{"formula": "Sc4Cu3Ga intermetallic", "sg": "#123", "xc": "ML-r²SCAN", "ε2 at 1.5 eV excluding the intraband (Drude) term": 12.2}
{"formula": "platinum magnesium arsenide (Pt2Mg3As)", "sg": "#166", "xc": "ML-r²SCAN", "ε2 at 1.5 eV excluding the intraband (Drude) term": 20.9}
{"formula": "BaCuAgSn2 intermetallic", "sg": "#44", "xc": "ML-r²SCAN", "ε2 at 1.5 eV excluding the intraband (Drude) term": 13.8}
{"formula": "Ru4NiAu5 intermetallic", "sg": "#123", "xc": "ML-r²SCAN", "ε2 at 1.5 eV excluding the intraband (Drude) term": 39.1}
{"formula": "TiPt6Ga5 intermetallic", "sg": "#65", "xc": "ML-r²SCAN", "ε2 at 1.5 eV excluding the intraband (Drude) term": 28.0}
{"formula": "manganese aluminum silicide (Mn5Al2Si3)", "sg": "#65", "xc": "ML-r²SCAN", "ε2 at 1.5 eV excluding the intraband (Drude) term": 22.2}
{"formula": "CaPd8 intermetallic", "sg": "#139", "xc": "ML-r²SCAN", "ε2 at 1.5 eV excluding the intraband (Drude) term": 24.2}
{"formula": "Ag2Sr intermetallic", "sg": "#139", "xc": "ML-r²SCAN", "ε2 at 1.5 eV excluding the intraband (Drude) term": 17.6}